Fe₂MoO₆ (P4₂/mnm)
functional: ML-HSE
electronic permittivity: 6.83

MnZrSe₃ (P2₁/m)
functional: ML-r²SCAN
electronic permittivity by r2SCAN: 11.3

SrGeN2 (Pca21)
functional: ML-r²SCAN
electronic permittivity: 5.05

CuHf₂O₅ (P2₁2₁2₁)
functional: ML-r²SCAN
electronic permittivity by r2SCAN: 5.00

C₁₁H₅F₄NO (P1̄)
functional: ML-r2SCAN+rVV10 and HSE06
electronic permittivity: 2.92

KGaCl4 (P21/c)
functional: ML-HSE
electronic permittivity: 2.50

Bi₂Sn₄O₁₁ (C2/c)
functional: ML-HSE
electronic permittivity: 4.40

Ba2Ge2As2S9 (Cm)
functional: ML-HSE
electronic permittivity: 5.02

Be15CrPbS18 (Aea2)
functional: ML-r²SCAN
electronic permittivity by r2SCAN: 5.54

Ra₃Y₂AlSb₃O₁₅ (C2/m)
functional: ML-HSE
electronic permittivity: 3.74

RbIBrF (R3m)
functional: ML-PBEsol+U
electronic permittivity: 3.18

Na₂Zn(CO₃)₂ (R3̄)
functional: ML-r²SCAN
electronic permittivity by r2SCAN: 2.63

Sr₂HfTe₂S₂ (I4/mmm)
functional: ML-HSE
electronic permittivity: 7.39

CrSb2O8 (C2/c)
functional: ML-HSE
electronic permittivity: 4.27

SnGeS₂ (P2₁3)
functional: ML-r2SCANh
electronic permittivity: 8.8

Ag₂Cu₃(P₂O₇)₂ (P1̄)
functional: ML-HSE
electronic permittivity: 3.20